formula  theory  remark  metal gate effective work function [eV]
BePt on amorphous HfO2  ML-r²SCAN  a learned potential made the glass; this method failed a lab check  4.11